All results below come from a machine-learned surrogate that estimates what the named method would give; none is a calculation or measurement. Some random noise has been added.

The value we adopt for the ML-HSE06 defect-pair binding energy of Zr substituting for Si in the first coordination shell of N at an interstitial site in SiGe, ordered as zinc blende (the real alloy is random) (remark: all defects neutral) is about 1.9 eV.
Within ML-r2SCAN, the interfacial work of separation for the Ir(001)/RuB2(110) (ruthenium diboride structure) boundary decorated with O at a dose of 9.1e14 cm^-2 (remark: not checked against measurements) comes to about 0.83 J/m².
The bulk-to-interface segregation energy that ML-r2SCAN assigns to an extra Pt atom between lattice sites sitting between the NiB film and the Si(001) surface (remark: an idealized interface) is -2.14 eV.
The value we adopt for the ML-r2SCAN+rVV10 work of separation (relaxed, with the impurity staying on whichever surface gives the lower energy) of X1 oxyorthosilicate-type La2SiO5(100) coated with Pt(001), with Si impurities at 1.3e15 cm⁻² at the boundary (remark: this method failed a lab check: a work of adhesion's change between two substrates) is 1.3 J/m².
The ML-HSE06 data give the interstitial binding energy (relative to the existing neutral cluster and a distant neutral interstitial, positive if bound) for the Cr interstitial trapped by a monovacancy with four Bi substituted in its first shell in silicon as 0.4 eV.
Note that the ML-r2SCAN+rVV10 work of separation (relaxed, with the impurity staying on whichever surface gives the lower energy) for the interface between W(110) and LaAlO3(11-20) (rhombohedral perovskite structure) containing S at a coverage of 0.42 ML (remark: this method failed a lab check: a work of adhesion's change between two substrates) is 0.45 J/m2.
Estimated defect-pair binding energy (all species neutral, positive for attraction) for interstitial Ru immediately neighbouring substitutional Pt on the Ge site in germanium (ML-HSE06): 1.4 eV.
Estimated segregation energy (final minus initial energy as the dopant leaves the semiconductor interior for the best interface site) for C at an interstitial site where VSi2 (CrSi2 type) meets SiGe(001) (remark: an idealized interface) (ML-r2SCAN): -2.5 eV.
Question: For B substituting for Si and Na at an interstitial site in adjacent positions in the SiGe, ordered as zinc blende (the real alloy is random) lattice, what is the neutral-pair binding energy in ML-HSE06? Answer: 1.3 eV.
This section concerns Y(0001) on Ta-ended Ta2B(001) (CuAl2 structure) with 1.3e15 C atoms per square centimetre where the two meet (remark: this method has passed no lab check, and failed one on pairs that react), whose work of separation after relaxation in ML-r2SCAN+rVV10 is 4.0 J/m².
We report the ML-r2SCAN interface segregation energy (referenced to the dopant inside the semiconductor, negative if the best interface site attracts it) for an extra Hf atom between lattice sites at the interface of LaZn4 (relaxed from COD 2018489) on Si(001) (remark: an idealized interface) as about -1.3 eV.
What does ML-r2SCAN+rVV10 give for the relaxed work of adhesion of Rh(001) on ScPO4(100) (zircon structure) with S at 0.38 monolayer coverage between them (remark: this method failed a lab check: a work of adhesion's change between two substrates)? about 0.8 J/m².
Property: relaxed work of separation (cost per unit area of detaching the film, with the impurity on the more favourable face); system: the Ba(110)/TiC(110) (rock salt structure) interface with F at an areal density of 14.2 nm^-2 (remark: this method has passed no lab check, and failed one on pairs that react); ML-r2SCAN+rVV10 value: 1.5 J/m².
Based on ML-HSE06, the trapping energy (energy released when the neutral cluster binds one more neutral interstitial) for the defect in germanium made by adding an interstitial Ti atom to the vacancy-dopant cluster ZnV is estimated at about 2.7 eV.
